Machine-learning estimates for possibly hypothetical materials:

[ML-BEEF-vdW, on RPBE's structures] cubic LaAu6ThS8 in No. 200, (211) face: energy of adsorption Ead of hydrogen at the BEEF-vdW level = 0.00 eV
[ML-RPBE] orthorhombic NbVCo2O8 in No. 65, (010) face: adsorption energy of atomic hydrogen at the GGA-RPBE level = -1.17 eV
[ML-RPBE] triclinic ordered TiGe0.25Si1.75 in No. 2, (010) face: adsorption energy of atomic oxygen at the GGA-RPBE level = -1.08 eV
[ML-RPBE] tetragonal PrAg5Ge2 in No. 139, (001) face: adsorption energy of atomic sulfur at the GGA-RPBE level = -1.11 eV
[ML-RPBE] trigonal Mg2Mo2C in No. 164, (0001) face: adsorption energy of atomic hydrogen at the GGA-RPBE level = -0.17 eV
[an ML model of the study of adsorption in HSE06+D4 (starting from r2SCAN+rVV10's structures)] trigonal Cs3P2I9 in No. 164, (0001) face: CO adsorption energy (HSE06+D4) = -0.15 eV
[ML-RPBE] SrSn(BO3)2 in R-3, (10-14) surface: adsorption energy of atomic hydrogen at the GGA-RPBE level = 0.26 eV
[an ML model of the study of adsorption in HSE06 (starting from r2SCAN's structures)] monoclinic Ga2C2O7 in No. 15, (11-1) face: Ead of H using HSE06 = 0.82 eV
[ML-r2SCAN] KVO3 in P4mm, (101) surface: hydrogen adsorption energy calculated with the r²SCAN functional = -0.78 eV
[ML-RPBE] orthorhombic Ba2Sc2Se5 in No. 46, (121) face: adsorption energy of atomic hydrogen at the GGA-RPBE level = 0.66 eV
[an ML model of the study of adsorption in HSE06 (starting from r2SCAN's structures)] MnF2 in Pnma, (100) surface: E_ads of H2O (HSE06) = -0.77 eV
[an ML model of the study of adsorption in HSE06 (starting from r2SCAN's structures)] hexagonal CaC2Ga3 in No. 191, (10-10) face: Ead of H using HSE06 = -0.65 eV
[ML-RPBE] rhombohedral Rh4Pd2Pt in No. 166, (0001) face: adsorption energy of atomic hydrogen at the GGA-RPBE level = -0.22 eV
[ML-r2SCAN] hexagonal BaBeB4O8 in No. 186, (10-10) face: r2SCAN Ead(H2O) = -1.06 eV
[an ML model of the study of adsorption in HSE06 (starting from r2SCAN's structures)] cubic Ni2Pd4AlBa in No. 227, (110) face: Ead of N using HSE06 = -0.27 eV
[an ML model of the study of adsorption in HSE06 (starting from r2SCAN's structures)] Cs3MoReO8 in R3m, (0001) surface: E_ads of OH (HSE06) = 2.22 eV